Ba₂SnPbS₃O₃ in P1̄ by ML-r²SCAN → energy separation to the next conduction band 0.7 eV
Sc2Co2Mo in Cmmm by ML-GGA-PBEsol → DOS at the Fermi level 0.8 per eV per atom
KOsBeH₇ in P2₁ by ML-r2SCAN+rVV10 → vibrational Helmholtz energy A_vib at 298 K 151 meV per atom
Fr₂RbInF₆ in Fm3̄m by ML-r²SCAN → m*_DOS (electrons) 0.4 m0
Ba₃Y₂Te₂Se₄ in R3̄m by ML-r2SCAN and r2SCAN+rVV10 → ε_ion 8
Rb₄NaLi₃Ti₂Te₈ in C222 by ML-r2SCAN+rVV10 shifted to the HSE06 gap → birefringence in the long-wavelength limit 0.04
Ra₃CuAl₂O₈ in P2/c by ML-r²SCAN → maximum sphere-projected spin moment 0.5 Bohr magnetons
BaLi2CsF8 in P2/m by ML-r2SCAN shifted to the HSE06 gap → predicted E_onset − Eg 0.03 eV
Mg₂Al₄Te₇Se in I4̄ by ML-r2SCAN+rVV10 → constant-volume specific heat (Cv, 298 K) 0.29 J/g·K
Ga₃Al₂ in Fdd2 by ML-r²SCAN → shear-wave speed cs 1.6 km/s
Cr₅Si₂O₁₂ in P1̄ by ML-r2SCAN+U → Pugh ratio (K/G) 1.8
lanthanum fluoride selenide in P4/nmm by ML-r2SCAN shifted to the HSE06 gap → direct absorption onset at α = 10 μm⁻¹ 3.5 eV